Estimated by a model fitted to DFT

[estimated r2SCAN+rVV10] body-centered cubic Na (110)/rhombohedral NiS (11-20) interface: work of separation W_sep = 1.88 J m-2
[estimated r2SCAN+rVV10] tetragonal Ir3Si (101)/tetragonal TiH2 (101) interface: work of separation W_sep = 3.82 J m-2
[estimated r2SCAN+rVV10] tetragonal Mo2N (001)/hexagonal VB2 (10-12) interface: work of separation W_sep = 4.85 J m-2
[estimated r2SCAN+rVV10] TiAl3-type NbGa3 (001)/trigonal PtSe2 (0001) interface: work of separation W_sep = 1.18 J m-2
[estimated r2SCAN+rVV10] antifluorite Rh2P (111)/B35 CoSn (0001) interface: work of separation W_sep = 2.9 J m-2
[estimated r2SCAN+rVV10] orthorhombic BaPdS2 (010)/hexagonal WSe2 (0001) interface: work of separation W_sep = 0.41 J m-2
[estimated r2SCAN+rVV10] body-centered cubic Mo (111)/CsCl-type VTc (111) interface: work of separation W_sep = 7.43 J m-2
[estimated r2SCAN+rVV10] orthorhombic LaRh (001)/tetragonal MnAl (001) interface: work of separation W_sep = 2.78 J m-2
[estimated r2SCAN+rVV10] Re (0001)/TiSi2 (001) (C54 structure) (remark: this method has passed no lab check, and failed one on pairs that react): work of separation W_sep = 4.31 J m-2
[estimated r2SCAN+rVV10] face-centered cubic Ni (111)/α-Ti3AlC2 (0001) interface: work of separation W_sep = 5.32 J m-2
[estimated r2SCAN+rVV10] cubic ZrMo2 (110)/tetragonal TaRu (101) interface: work of separation W_sep = 4.85 J m-2
[estimated r2SCAN+rVV10] cubic Fe (100)/tetragonal Bi2O2Se (103) interface (remark: this method failed a lab check: work of separation): work of separation W_sep = 1.95 J m-2
[estimated r2SCAN+rVV10] Pnma NiSi(111) on Im-3m Fe(100): work of separation W_sep = 4.53 J m-2
[estimated r2SCAN+rVV10] tetragonal Cu2HgSiTe4 (001)/cubic perovskite RbCaF3 (110) interface: work of separation W_sep = 0.35 J m-2
[estimated r2SCAN+rVV10] R-3m PtCoO2(0001) on I4/mmm WSi2(101): work of separation W_sep = 5.82 J m-2
[estimated r2SCAN+rVV10] Rh (001)/SiO2 (100) (rutile structure) (remark: this method failed a lab check: a work of adhesion's change between two substrates): work of separation W_sep = 0.51 J m-2